Estimates, from a fitted model

# ML-estimated band gap [eV]; ML-estimated enthalpy of formation ΔH_f [eV per atom]; ML-estimated elastic modulus [GPa]
NaS3Si = 3.39, -1.02, 26
RbLi0.92Na0.08Br2 = 6.61, -1.93, 21
Ba4BrS8Sb3 = 2.07, -1.45, 42
Ba3O8Sb2Sn (Pnma) = 3.06, -2.39, 90
Fe3Mg6O28V7 = 1.93, -2.51, 150
As3LiPbS6 = 1.93, -0.40, 35
Ag0.68Ga0.64Ge0.2625Si0.0875S2 = 2.77, -0.63, 55
Sn0.25Pb0.75S = 0.89, -0.50, 61
La3BO3S2.96Se0.04 = 2.62, -2.93, 100
Zn0.14Cd0.86Se = 1.80, -0.74, 46
Cu1.7Ag0.3ZnSnSe4 (I-4) = 0.98, -0.48, 64
Zn0.98Cd0.02Se = 2.63, -0.85, 74
Hg3K2S2 = 1.63, -0.64, 26
Sn2SbS1.78Se0.22I3 = 1.58, -0.40, 25
CsB8.5Sc0.5O14 = 6.08, -2.77, 90
BiCsO6Si2 (P4mm) = 4.19, -2.49, 69